ML-r²SCAN+rVV10 with HSE06 band edges gives an AlSb(110) (F-43m)/SnF4(001) (I4/mmm) junction a valence band offset (film relative to the substrate) of 5.12 eV.

ML-r²SCAN+rVV10 with HSE06 band edges predicts that a RbH(100) (Fm-3m)/C(100) (Fd-3m) junction has a valence band offset (film relative to the substrate) of 1.05 eV.

ML-r²SCAN+rVV10 with HSE06 band edges gives a TlCl(100) (Pm-3m)/LuVO4(100) (I4_1/amd) junction a valence band offset (film relative to the substrate) of 2.94 eV.

ML-r²SCAN+rVV10 with HSE06 band edges gives a LaOF(100) (P4/nmm)/BaSiF6(11-20) (R-3m) junction a valence band offset (film relative to the substrate) of 3.39 eV.

ML-r²SCAN+rVV10 with HSE06 band edges predicts that a PbClF(001) (P4/nmm)/RuSi(110) (P2_13) junction has a valence band offset (film relative to the substrate) of -2.95 eV.

ML-r²SCAN+rVV10 with HSE06 band edges gives C2 BaTi2O5(10-1) on Fm-3m NaBr(100) a valence band offset (film relative to the substrate) of -0.06 eV.

ML-r²SCAN+rVV10 with HSE06 band edges gives a HfSe2(0001) (P-3m1)/Sm2O2S(01-11) (P-3m1) junction (remark: 4f levels left out) a valence band offset (film relative to the substrate) of 0.01 eV.

ML-r²SCAN+rVV10 with HSE06 band edges gives a ZrO2(111) (Fm-3m)/Ca2SiO4(100) (Pnma) junction a valence band offset (film relative to the substrate) of -0.66 eV.

ML-r²SCAN+rVV10 with HSE06 band edges predicts that P2/c Lu2WO6(101) on Pnma BaCu2Se2(100) has a valence band offset (film relative to the substrate) of -3.39 eV.

ML-r²SCAN+rVV10 with HSE06 band edges predicts that a WO3(001) (P4/nmm)/Sm2O2S(01-11) (P-3m1) junction (remark: 4f levels left out) has a valence band offset (film relative to the substrate) of -1.98 eV.

ML-r²SCAN+rVV10 with HSE06 band edges gives a CaO2(001) (I4/mmm)/PbZrO3(001) (Pbam) junction a valence band offset (film relative to the substrate) of -0.68 eV.

ML-r²SCAN+rVV10 with HSE06 band edges gives P42/mnm Bi2MgO6(101) on Pnna GeAsSe(001) a valence band offset (film relative to the substrate) of -0.98 eV.

ML-r²SCAN+rVV10 with HSE06 band edges predicts that Imma MgB7(010) on Fm-3m Xe(100) has a valence band offset (film relative to the substrate) of 3.77 eV.

ML-r²SCAN+rVV10 with HSE06 band edges predicts that a PbF2(111) (Fm-3m)/SnWO4(010) (Pnna) junction has a valence band offset (film relative to the substrate) of -2.11 eV.

ML-r²SCAN+rVV10 with HSE06 band edges gives a TaON(100) (P2_1/c)/GaAs(100) (F-43m) junction a valence band offset (film relative to the substrate) of -2.64 eV.

ML-r²SCAN+rVV10 with HSE06 band edges gives I4/mmm Tb2O2Te(103) on I-42d CdSnP2(100) (remark: 4f levels left out) a valence band offset (film relative to the substrate) of 0.02 eV.

ML-r²SCAN+rVV10 with HSE06 band edges predicts that a CaTiO3(100) (Pnma)/GeO2(100) (P4_2/mnm) junction has a valence band offset (film relative to the substrate) of -0.37 eV.

ML-r²SCAN+rVV10 with HSE06 band edges predicts that Pm-3m CsBr(110) on R-3m NaTmS2(10-14) (remark: 4f levels left out) has a valence band offset (film relative to the substrate) of -1.32 eV.

ML-r²SCAN+rVV10 with HSE06 band edges gives a BaMoO4(112) (I4_1/a)/YScO3(100) (Pnma) junction a valence band offset (film relative to the substrate) of -1.32 eV.

ML-r²SCAN+rVV10 with HSE06 band edges gives a BaF2(111) (Fm-3m)/MgAl2O4(110) (Fd-3m) junction a valence band offset (film relative to the substrate) of -2.23 eV.

ML-r²SCAN+rVV10 with HSE06 band edges gives a MgCl2(0001) (P-3m1)/CuInSe2(101) (I-42d) junction a valence band offset (film relative to the substrate) of -3.36 eV.

ML-r²SCAN+rVV10 with HSE06 band edges gives Fm-3m Li2S(110) on R-3m LiCoO2(10-14) a valence band offset (film relative to the substrate) of 0.40 eV.

ML-r²SCAN+rVV10 with HSE06 band edges predicts that a Sr3Ti2O7(001) (I4/mmm)/Rh2S3(010) (Pbcn) junction has a valence band offset (film relative to the substrate) of -0.15 eV.

ML-r²SCAN+rVV10 with HSE06 band edges gives a MoO3(100) (Pnma)/BaSnO3(100) (Pm-3m) junction a valence band offset (film relative to the substrate) of -2.00 eV.

ML-r²SCAN+rVV10 with HSE06 band edges predicts that R-3m CuInO2(11-20) on F-43m CdS(110) has a valence band offset (film relative to the substrate) of 0.73 eV.

ML-r²SCAN+rVV10 with HSE06 band edges predicts that R-3m RbHoSe2(0001) on I-42d CuGaS2(101) (remark: 4f levels left out) has a valence band offset (film relative to the substrate) of 1.91 eV.

ML-r²SCAN+rVV10 with HSE06 band edges gives a ScN(100) (Fm-3m)/MgPSe3(0001) (R-3) junction a valence band offset (film relative to the substrate) of 2.28 eV.

ML-r²SCAN+rVV10 with HSE06 band edges gives Fm-3m CaO(100) on I4/mcm SrS2(112) a valence band offset (film relative to the substrate) of -1.82 eV.

ML-r²SCAN+rVV10 with HSE06 band edges gives F-43m SiC(110) on Fm-3m MgSe(100) a valence band offset (film relative to the substrate) of 0.06 eV.

ML-r²SCAN+rVV10 with HSE06 band edges gives an As2Te3(201) (C2/m)/ZnO(0001)B (P6_3mc) junction, coincidence cell 2 a valence band offset (film relative to the substrate) of 0.94 eV.

ML-r²SCAN+rVV10 with HSE06 band edges predicts that Fm-3m LiI(100) on Fd-3m Ge(100) has a valence band offset (film relative to the substrate) of -2.35 eV.

ML-r²SCAN+rVV10 with HSE06 band edges predicts that an AgCl(100) (Fm-3m)/AgAlSe2(110) (I-42d) junction has a valence band offset (film relative to the substrate) of -0.66 eV.